# Machine-learning estimates for possibly hypothetical materials

When a bct In(110)/B3 AlSb(110) stack is calculated with ML-r2SCAN+rVV10 with HSE06 band edges (remark: this method failed a lab check), the E_c − E_F at the interface is 1.09 eV.
When Pm-3m Sr3SnO(110) on Pnnm InS(100), fit 2 is calculated with ML-r2SCAN+rVV10 with HSE06 band edges (remark: this method failed a lab check), the E_c − E_F at the interface is 0.06 eV.